Estimates, from a fitted model

# ML-estimated high-frequency relative permittivity; ML-estimated volume per atom [Å³]; ML-estimated Debye temperature [K]; ML-estimated coefficient of thermal expansion [10⁻⁶/K]
RbCo$_{0.99}$Cu$_{0.01}$F$_{3}$ 2.22, 14.17, 390, 16
AgCrTe$_{2}$ 14.3, 25.0, 140, 11
Mn$_{3}$BiAsS$_{3}$ 10.5, 20.3, 240, 15
cubic Pb$_{0.98}$Eu$_{0.02}$S (Fm$\bar{3}$m) 17.7, 26.3, 190, 21
ScMg$_{3}$N$_{3}$ 5.3, 12.11, 720, 10
Co$_{2.6}$Fe$_{0.4}$Sn$_{2}$S$_{2}$ 21.1, 15.69, 350, 13
Na6Zn4Se6S 4.74, 22.8, 250, 24
KMn$_{3}$F$_{7}$ 2.10, 14.01, 390, 15
Cs$_{3}$Mn$_{2}$Na$_{8}$Sb$_{5}$ 6.9, 32.0, 170, 28
BF 2.18, 14.38, 210, 32
Se$_{2}$Cl 6.0, 28.3, 150, 38
hexagonal La$_{3}$ZnGaSe$_{7}$ (P6$_{3}$) 6.6, 25.8, 230, 12
NiF (nickel monofluoride) 3.72, 10.88, 390, 15
rhombohedral Zr$_{1.0379}$Ge$_{0.0321}$S$_{2}$ (R3m) 8.2, 22.6, 280, 13
orthorhombic Ba$_{2}$CoS$_{5}$ (Cmcm) 5.5, 25.0, 240, 15
Sm$_{2}$CaSe$_{4}$ 6.8, 26.8, 230, 12
Ga0.8La0.2P 10.9, 21.0, 390, 8
Sm2ZnS4 6.0, 23.5, 280, 10
Fe$_{0.98}$Ni$_{0.02}$Se 10.1, 19.15, 200, 17
NaGe$_{3}$ 13.6, 22.8, 270, 20
Dy0.1Ho1.9O3 3.57, 14.86, 390, 8
Sr$_{3}$Ga$_{2}$P$_{4}$ 8.2, 25.0, 310, 12
ScH11Cl2O6 2.47, 10.69, 340, 26
O$_{1.16}$S$_{0.84}$V 9.4, 13.50, 410, 12
LiClO$_{3}$ (lithium chlorate) 2.49, 12.67, 350, 44
CaLiP 7.1, 19.46, 500, 16
RbLu$_{2}$F$_{7}$ 2.11, 15.17, 310, 16
Sr$_{3}$CoRe$_{2}$Ge$_{3}$O$_{17}$ 3.64, 13.33, 350, 11
Al$_{0.41}$In$_{0.021}$C$_{0.009}$Ga$_{0.56}$N 4.64, 11.13, 690, 4.2
Na$_{12}$LiGe$_{4}$BS$_{16}$ 3.92, 22.1, 270, 25
Tl$_{3}$Br$_{2}$Cl 5.2, 31.2, 130, 33
LiBr0.04I0.96 3.72, 27.0, 200, 57